Hf4Rh5In in P4/mmm by ML-r²SCAN => stiffness coefficient c$_{44}$ 56.8 GPa
C20H28CoNa2O26 in No. 2 by ML-r²SCAN+U+rVV10 => stiffness coefficient c$_{44}$ 13.2 GPa
BaGeSi$_3$O$_9$ in P$\bar{6}$c2 by ML-r²SCAN => stiffness coefficient c$_{44}$ 65.9 GPa
Y$_6$As$_3$P$_2$Te in C2/m by ML-r²SCAN+rVV10 => stiffness coefficient c$_{44}$ 72.2 GPa
Ga$_2$Zn$_2$YSr in P$\bar{3}$m1 by ML-r²SCAN => stiffness coefficient c$_{44}$ 40.5 GPa
ordered GeTe$_{0.25}$Se$_{0.75}$ in Pm by ML-r²SCAN+rVV10 => stiffness coefficient c$_{44}$ 22.0 GPa
Mo$_{11}$V in Immm by ML-r²SCAN => stiffness coefficient c$_{44}$ 110.4 GPa
SnAgNa in Pnma by ML-r²SCAN => stiffness coefficient c$_{44}$ 22.0 GPa
ZrIrSb in Pnma by ML-r²SCAN => stiffness coefficient c$_{44}$ 67.4 GPa
Ba$_3$NdB$_3$O$_9$ in R$\bar{3}$ by ML-r²SCAN => stiffness coefficient c$_{44}$ 32.3 GPa
Sn$_2$Fe$_7$Hf$_3$ in R$\bar{3}$m by ML-r²SCAN => stiffness coefficient c$_{44}$ 60.7 GPa
Cu3Au2Zn3 in Pmmm by ML-r²SCAN => stiffness coefficient c$_{44}$ 67.2 GPa